Formula, Symmetry, Method, Shear modulus [GPa]
SrLaIn4, P-6m2, ML-DFT (r2SCAN), 29.8
orthorhombic Zr6C4As, Cmcm, ML-DFT (r2SCAN), 128
monoclinic dicalcium diphosphate (Ca2P2O7), C2/c, ML-r²SCAN+rVV10, 42.2
tetragonal Y12Sc9Zn2Ga, P4, ML-DFT (PBEsol), 28.2
Ba3SbP, P21/c, ML-r²SCAN+rVV10, 12.8
cubic Cr7Al, Fm-3m, ML-DFT (r2SCAN), 108
tetragonal CaSc4O4, I4_1/amd, ML-r²SCAN+rVV10, 75
monoclinic Sc2W2O9, P2_1/c, ML-DFT (r2SCAN), 71
rhombohedral RbBa2IO6, R-3, ML-DFT (r2SCAN), 24.9
tetragonal LiMn5In6F25, I4_1/a, ML-DFT (r2SCAN), 26.2
rhombohedral DyYAg2S4, R3m, ML-DFT (r2SCAN), 17.7
triclinic KLi4Nd2IrO10, P-1, ML-DFT (r2SCAN), 41.9
tetragonal Na2CuTaS4, P-42m, ML-DFT (r2SCAN), 6.7
monoclinic Nd2SmVN4, C2/c, ML-DFT (PBEsol), 81
triclinic HfAl3GaNi15, P-1, ML-DFT (r2SCAN), 91
LiLaCu2O4, I4/mmm, ML-r²SCAN+U, 72
triclinic K3Yb3Se4S2O24, P-1, ML-DFT (r2SCAN), 23.2
rhombohedral Nb5Co2N2, R3, ML-DFT (r2SCAN), 103
rhombohedral V2ZnN, R-3m, ML-r²SCAN+rVV10, 108
cubic Ba2O, Fd-3m, ML-DFT (r2SCAN), 5.8
BaCaVO(PO4)2, P21/c, ML-r²SCAN+U, 38.1
cubic Cu4PbSi, F-43m, ML-DFT (r2SCAN), 33.5
orthorhombic LaBiTe3, Cmcm, ML-r²SCAN+rVV10, 19.9
orthorhombic Ra2Cu2O5, Pna2_1, ML-r²SCAN+U, 17.5